# Properties predicted by machine learning for known or invented materials

Calculations on monoclinic ordered Zr$_{0.5}$Ti$_{0.5}$Se$_{2}$ (space group P2/m) with ML-r2SCAN+rVV10 yield a unscreened plasma energy of free electrons of 1.11 eV.

With ML-DFT-r2SCAN, we obtain for tetragonal LaRhPdP$_{2}$ (space group I$\bar{4}$m2) a unscreened plasma energy of free electrons of 3.84 eV.

With ML-DFT-r2SCAN, we obtain for orthorhombic Y$_{5}$In$_{6}$Sn (space group Immm) a unscreened plasma energy of free electrons of 3.40 eV.

With ML-DFT-r2SCAN, we obtain for tetragonal CaAg$_{3}$Ge (space group P4/nmm) a unscreened plasma energy of free electrons of 4.81 eV.

With ML-DFT-r2SCAN, we obtain for orthorhombic TiAg$_{2}$In$_{5}$ (space group Immm) a unscreened plasma energy of free electrons of 3.94 eV.

With ML-DFT-r2SCAN, we obtain for rhombohedral Y$_{2}$PdAl$_{6}$Si$_{4}$ (space group R$\bar{3}$m) a unscreened plasma energy of free electrons of 4.04 eV.

With ML-DFT-r2SCAN, we obtain for LaNi4Si4 (space group I4/m) a unscreened plasma energy of free electrons of 3.01 eV.

With ML-DFT-r2SCAN, we obtain for orthorhombic Ba$_{2}$Au$_{3}$Sn (space group Imm2) a unscreened plasma energy of free electrons of 3.05 eV.